Surrogate-model predictions for possibly hypothetical materials.

According to ML-r2SCAN, Ag<sub>8</sub>F<sub>6</sub>Se in R-3 (remark: without LO-TO splitting) has a highest-frequency Γ mode without LO–TO splitting of 315 cm-1. At the ML-r²SCAN+U level, BFeO<sub>3</sub> in R-3c (remark: without LO-TO splitting) shows a highest-frequency Γ mode without LO–TO splitting of 1245 cm-1. According to ML-r²SCAN+rVV10, CdIn2S4 in I-4 (remark: without LO-TO splitting) has a highest-frequency Γ mode without LO–TO splitting of 327 cm-1. At the ML-r2SCAN level, F<sub>6</sub>Fr<sub>2</sub>Os in P-3m1 (remark: without LO-TO splitting) shows a highest-frequency Γ mode without LO–TO splitting of 586 cm-1.